Calculated results with some random noise added

| crystal | symmetry | case | functional | remark | charge-state transition level (+/0) referenced to the VBM [eV] |
|---|---|---|---|---|---|
| m-hafnium(IV) oxide | - | F_{i}–Zr_{Hf} center | approximate HSE06 | Zr_Hf–F_i(+1) can rearrange into a lower defect; the host may rearrange around Zr_Hf–F_i(0); Zr_Hf–F_i can rearrange into a lower defect | 0.54 |
| 4H-SiC | P63mc | Ge on Si's site next to Mg on Si's site | approximate HSE06 | - | 0.38 |